Estimates, from a fitted model

Columns: ML-estimated χ [electron volts]; ML-estimated bulk modulus B [GPa]
CH5N2PBr3 (Pm-3m): 3.21 10.7
I2O7: 6.25 28.2
CeP6: 4.14 48.3
BSe2Cu: 3.32 99
LiEu4Si3I3N6: 2.85 62
SrK2GeS4 (P31): 2.45 27.1
SnN (#186): 4.27 84
RbMgC3S3N3: 1.88 13.6
Li2EuSiS4: 3.55 46.0
CH6NZrBr3: 3.43 13.9
TlCu2AsSe4: 4.64 53
Cs0.92K2Rb0.08Sb: 1.04 15.1
CaCu2SnS4: 3.82 57
Ge3H19C4Br9N4: 3.20 11.7
CsLi2Sb: 1.69 16.5
RbHoHgSe3: 3.10 31.0